Machine-learning estimates, not calculations

An In–Y defect pair (InHf–YHf) in baddeleyite-type hafnium oxide was studied in ML-HSE06, where its pairing energy (positive = bound) for (In$_{\mathrm{Hf}}$–Y$_{\mathrm{Hf}}$)$^{+1}$ formed from In$_{\mathrm{Hf}}^{+1}$ + Y$_{\mathrm{Hf}}^{0}$ equals 0.99 eV.
Within estimated HSE06, a Fe–C defect pair (Fe$_{\mathrm{Al}}$–C$_{\mathrm{i}}$) in sapphire (alumina) is found to have a pairing energy (positive = bound) for (Fe$_{\mathrm{Al}}$–C$_{\mathrm{i}}$)$^{-1}$ formed from Fe$_{\mathrm{Al}}^{-1}$ + C$_{\mathrm{i}}^{0}$ of 1.32 eV.
Within surrogate HSE06, a Mn–O defect pair (Mn$_{\mathrm{i}}$–O$_{\mathrm{i}}$) in silicon is found to have a pairing energy (positive = bound) for (Mn$_{\mathrm{i}}$–O$_{\mathrm{i}}$)$^{+2}$ formed from Mn$_{\mathrm{i}}^{+2}$ + O$_{\mathrm{i}}^{0}$ of 0.62 eV.
Nb on Zr's site next to interstitial vanadium (V, which isn't a vacancy) in monoclinic ZrO2 in P21/c was studied in ML-predicted HSE06 (remark: shallow levels aren't counted), where its acceptor ionization energy (0/-1) equals 4.48 eV.
A Re–Cl defect pair (Re$_{\mathrm{Ti}}$–Cl$_{\mathrm{i}}$) in tetragonal strontium titanate in No. 140 was studied in ML-predicted HSE06 (remark: shallow levels aren't counted), where its trap level E$_t$ − E$_v$ (+3/+2) equals 1.93 eV.
A Cl–I defect pair (ClTe–ITe) in cadmium telluride was studied in estimated HSE06, where its pairing energy (positive = bound) for p-type limit, E$_F$ = E$_v$ equals -0.13 eV.
Within estimated HSE06, a Br–Zn defect pair (BrO–ZnSi) in alpha-quartz silica in No. 154 (remark: shallow levels aren't counted) is found to have an acceptor ionization energy (0/-1) of 2.07 eV.
Au migration by the vacancy mechanism in C in Fd-3m (diamond-cubic, on C's site, paired with a vacancy of C, charge +1) was studied in ML-r2SCAN, where its migration barrier equals 8.42 eV.
Within ML-HSE06, an Al–Cl defect pair (AlSn–ClO) in rutile tin dioxide (remark: shallow levels aren't counted) is found to have a trap depth E$_c$ − E$_t$ (+3/+1) of 2.64 eV.
Within estimated HSE06, a Sc dopant on a Ga site neighboring the vanadium interstitial in β-gallium oxide in No. 12 is found to have a pairing energy (positive = bound) for (Sc$_{\mathrm{Ga}}$–vanadium$_{\mathrm{i}}$)$^{+3}$ formed from Sc$_{\mathrm{Ga}}^{0}$ + vanadium$_{\mathrm{i}}^{+3}$ of 0.04 eV.
B$_{\mathrm{i}}$ diffusion in aluminum nitride (q = +1) was studied in estimated r2SCAN, where its migration barrier equals 1.24 eV.
Within ML-predicted HSE06, C on La's site next to N on O's site in hexagonal La2O3 in P-3m1 (remark: shallow levels aren't counted) is found to have a trap level E$_t$ − E$_v$ (+6/+5) of 1.24 eV.
Zr migration by the interstitial mechanism in GaN in P63mc (wurtzite, charge +2) was studied in estimated r2SCAN, where its migration barrier equals 1.8 eV.
Br on O's site next to Sc on Hf's site in HfZrO4 in Pc (an ordered alloy) was studied in estimated HSE06, where its pairing energy (positive = bound) for neutral defects equals 4.95 eV.
Si on O's site next to interstitial Cu in bixbyite In2O3 in Ia-3 was studied in ML-predicted HSE06, where its pairing energy (positive = bound) for (Si$_{\mathrm{O}}$–Cu$_{\mathrm{i}}$)$^{0}$ formed from Si$_{\mathrm{O}}^{-1}$ + Cu$_{\mathrm{i}}^{+1}$ equals 1.17 eV.
Mo migration by the interstitial mechanism in SiC in P63mc (4H, charge +4) was studied in ML-HSE06, where its migration barrier equals 2.83 eV.